Estimated by a model fitted to DFT

* tetragonal stannous oxide, defect pair of F incorporated on the O sublattice and Ge incorporated on the Sn sublattice: ML-HSE binding energy (positive if they attract) (F_O(+1) + Ge_Sn(0) → F_O–Ge_Sn(+1)) 0 eV
* alpha-quartz silicon dioxide, defect pair of Be incorporated on the Si sublattice and Mg incorporated on the Si sublattice: ML-HSE binding energy (positive if they attract) (Be_Si(-1) + Mg_Si(0) → Be_Si–Mg_Si(-1)) 2.49 eV